Formula	Symmetry	Case	Theory	Remark	Result
Hf6MgTi4Pt4C5	P3m1	-	ML-DFT-r2SCAN	-	ħω_p 2.69 eV
NiPd3	Pmmm	(012) surface	ML-DFT-r2SCAN	-	electron work function 4.86 eV
Ca2Ge(100)/GeS(100) junction	-	-	ML-r2SCAN+rVV10 with HSE06 band edges	-	VBO (Ca2Ge − GeS) 0.97 eV
ordered Zn0.2Hg0.8S	I-4m2	-	ML-DFT-r2SCAN	-	high-frequency dielectric constant 9.6
In4Mn3Ir	Pmmm	-	ML-DFT-r2SCAN	-	bulk modulus K 89 GPa
LiZr7Ga6B2	P3m1	-	ML-DFT-r2SCAN	-	shear modulus 75 GPa
VSBr	F-43m	-	ML-DFT-HSE06	-	estimated band-gap energy 1.84 eV
MgGaAlS4	I-4	neutral aluminum vacancy defect (VAl), Al-rich conditions	ML-DFT-r2SCAN	-	E_form 6.32 eV
Ru	P6_3/mmc	isolated Sn solute atom	ML-DFT-r2SCAN	-	solution energy E_sol (elemental solute reference) 0.83 eV
interface between Ca3Au and Si(110)	-	-	ML-r2SCAN with HSE06 band edges	this method failed a lab check	n-type barrier height 0.49 eV
LaOCl(001) grown on cubic CuI(110), coincidence cell 2	-	-	ML-r2SCAN+rVV10	this method failed a lab check	work of separation per unit area 0.16 J/m²
PdS2 monolayer contacted by Tl(10-10)	-	-	ML-r2SCAN+rVV10 with HSE06 band edges	this method failed a lab check	n-type barrier height 0.43 eV